| formula | symmetry | theory | interband ε2 (1.5 eV) |
|---|---|---|---|
| AlPdPtSc | F4̄3m, No. 216 | ML-DFT-r2SCAN | 10 |
| CuGeMoRu | I4̄m2, No. 119 | ML-DFT-r2SCAN | 31 |
| HfNiIrZn | P-4m2 | ML-DFT-r2SCAN | 21 |
| Al₂Sc₃Si₂ | P6̄m2, No. 187 | ML-DFT-r2SCAN | 21 |
| AgIn₈La₂ | Pmn2₁, No. 31 | ML-DFT-r2SCAN | 36 |
| Ga₁₂La₅Rh₂ | Imma, No. 74 | ML-DFT-r2SCAN | 31 |
| manganese silicide | P2₁3, No. 198 | ML-DFT-r2SCAN | 20 |
| BaCaLa2Y3ZrRu | Cm | ML-DFT-r2SCAN | 22 |
| C₁₆CrLu₁₆V₇ | R3̄m, No. 166 | ML-DFT-r2SCAN | 18 |
| Nb₁₃Pd₃ | Amm2, No. 38 | ML-DFT-r2SCAN | 43 |
| CeV2Al20 | Fd-3m | ML-DFT-r2SCAN | 44 |
| AlAu₄Cu₂Sb | P4/nmm, No. 129 | ML-DFT-r2SCAN | 28 |